# Approximate values from a learned model (not simulated directly)

[ML-DFT-r2SCAN] Ba6Zn2Pd2Pt9Rh10 in Cmm2: average linear thermal expansion coefficient at 300 K = 10 ×10⁻⁶ K⁻¹
[ML-r2SCAN, quasi-harmonic to first order] Y2ZrO5 in Pmmn: mean linear thermal expansion coefficient at 300 K from r2SCAN = 7 ×10⁻⁶ K⁻¹
[ML-r2SCAN, quasi-harmonic to first order] Be5Nb4AlTc2Ni6 in Pm: mean linear thermal expansion coefficient at 300 K from r2SCAN = 8 ×10⁻⁶ K⁻¹
[ML-DFT-r2SCAN] A15 Ta3Sn: average linear thermal expansion coefficient at 300 K = 7 ×10⁻⁶ K⁻¹
[ML-r2SCAN, quasi-harmonic to first order] ZrNb2C2 in R-3m: mean linear thermal expansion coefficient at 300 K from r2SCAN = 5 ×10⁻⁶ K⁻¹
[ML-r2SCAN, quasi-harmonic to first order] MgSe in F-43m: mean linear thermal expansion coefficient at 300 K from r2SCAN = 6 ×10⁻⁶ K⁻¹
[ML-r2SCAN, quasi-harmonic to first order] CaZr2IrO8 in Cmmm: mean linear thermal expansion coefficient at 300 K from r2SCAN = 4 ×10⁻⁶ K⁻¹
[ML-r2SCAN, quasi-harmonic to first order] Rb4Er4Mg3HgTe12 in Cm: mean linear thermal expansion coefficient at 300 K from r2SCAN = 16 ×10⁻⁶ K⁻¹
[ML-DFT-r2SCAN] Ti5Ge3 in I4/mcm: average linear thermal expansion coefficient at 300 K = 9 ×10⁻⁶ K⁻¹
[ML-DFT-r2SCAN] CoBAsPb2 in C2/m: average linear thermal expansion coefficient at 300 K = 15 ×10⁻⁶ K⁻¹
[ML-DFT-r2SCAN] Ba3Sb4Pd2Ru in Cmcm: average linear thermal expansion coefficient at 300 K = 15 ×10⁻⁶ K⁻¹
[ML-r2SCAN, quasi-harmonic to first order] Rh2Pd3 in R-3m: mean linear thermal expansion coefficient at 300 K from r2SCAN = 11 ×10⁻⁶ K⁻¹
[ML-r2SCAN, quasi-harmonic to first order] Ca2Co3Pt3S8 in Immm: mean linear thermal expansion coefficient at 300 K from r2SCAN = 8 ×10⁻⁶ K⁻¹
[ML-r2SCAN, quasi-harmonic to first order] Ba10La3Mg17Zn8 in P4/mmm: mean linear thermal expansion coefficient at 300 K from r2SCAN = 19 ×10⁻⁶ K⁻¹
[ML-r2SCAN+rVV10, quasi-harmonic to first order] Sr4MgTe5 in I4: mean linear thermal expansion coefficient at 300 K from r2SCAN = 16 ×10⁻⁶ K⁻¹
[ML-r2SCAN, quasi-harmonic to first order] GdFeON in Pca21: mean linear thermal expansion coefficient at 300 K from r2SCAN = 6 ×10⁻⁶ K⁻¹